ML estimates for possibly hypothetical materials.

ML-DFT (r2SCAN) run on a-Fe₄₀Zr₃₆B₂₄ (remark: a learned potential made the glass; the modulus is about 15% above a fully relaxed glass's) finished: Young's modulus of elasticity = 124 GPa
ML-r2SCAN+rVV10 run on Hg8 K4 Po4 Rb12 S3 Se1 (space group No. 2) (remark: without LO-TO splitting) finished: top zone-centre optical mode = 231 1/cm
ML-DFT (r2SCAN) run on ordered Hf₀.₆₂₅Zr₀.₃₇₅ (130) surface (space group No. 25) finished: E_surf = 1.97 J/m^2
an ML model of a dielectric-dependent hybrid+SOC run on interface of NaₓAg₁₋ₓNbO₃ (x = 0.5) with BaₓCa₁₋ₓTiO₃ (x = 0.5) (substrate: BaTiO₃(001)) (remark: this method failed a lab check) finished: conduction band offset Ec(Ba₀.₅Ca₀.₅TiO₃) − Ec(Na₀.₅Ag₀.₅NbO₃) = 0.35 eV